Estimated by a model fitted to DFT

Calculations on a complex of interstitial F and an extra, interstitial N atom in polar orthorhombic HfO2 with estimated HSE06 (remark: shallow levels aren't counted) yield a +2/+1 thermodynamic level (from VBM) of 1.56 eV.

Calculations on Be on Si's site next to vanadium (V, which isn't a vacancy) on C's site in 4H-SiC (space group P63mc) with ML-HSE06 (remark: shallow levels aren't counted) yield a transition level ε(+/0) measured from the VBM of 0.63 eV.